Machine-learning estimates, not calculations

| compound | space group | system | theory | E_bind for (P_{O}-H_{i})[2+] from P_{O}[1+] + H_{i}[1+] (positive if bound) [eV] |
|---|---|---|---|---|
| HfO2 | Pca2_1, orthorhombic | interstitial hydrogen paired with a substitutional phosphorus impurity at the oxygen site | ML-estimated hybrid DFT (HSE06) | 0.59 |